Estimates from a network trained on simulations

According to ML-r²SCAN+U, the (110) surface of ZrSi2O6 (P1) has a surface energy of 0.95 J/m².
At the ML-r²SCAN+rVV10 level, Zn(0001) on TiSi2(010) (C54 structure) (remark: this method failed a lab check) shows a work of separation of 1.84 J/m².